Surrogate-model predictions (not first-principles results):

We ran ML-r2SCAN with hybrid band edges on an a-Y0.6Si0.4O1.7/Ge stack (remark: a learned potential made the glass; this method failed a lab check) and found that its electron injection barrier is 3.2 eV. We ran ML-r2SCAN+rVV10 on a (0001) slab of Ta3O7(OH) (No. 165) and found that its ionization potential (IP) is 8.2 eV. When Al0.625Ga0.375N/In0.375Ga0.625N on Al0.1875Ga0.8125N(10−10) is calculated with ML-HSE06 + SOC (remark: this method failed a lab check), the conduction band offset Ec(In0.375Ga0.625N) − Ec(Al0.625Ga0.375N) is -1.5 eV. When Zr2PdIr (No. 63) is calculated with ML-r²SCAN, the compression modulus is 167 GPa.